Approximate values from a learned model for materials that may not exist.

ML-r2SCAN meta-GGA predicts that Ga<sub>2</sub>Pt<sub>4</sub>Sr in No. 136 has an E<sub>f</sub> of -0.80 eV/atom.

ML-r²SCAN with HSE06 band edges predicts that O-site Cl in Ta<sub>3</sub>La<sub>2</sub>O<sub>8</sub>S<sub>2</sub> in No. 58 (in the growth that favours it most) (remark: further charges may be stable) has a defect formation energy E^f for a mid-gap Fermi level of 2.38 eV.

ML-r²SCAN, quasi-harmonic to first order predicts that Sc6TeS4 in C2/m has an average linear CTE at 300 K (r2SCAN) of 12.2 10⁻⁶/K.

ML-r²SCAN+rVV10 predicts that Si<sub>0.74</sub>In<sub>0.26</sub>O<sub>1.87</sub> glass (remark: a learned potential made the glass) has a formation energy of -2.64 eV/atom.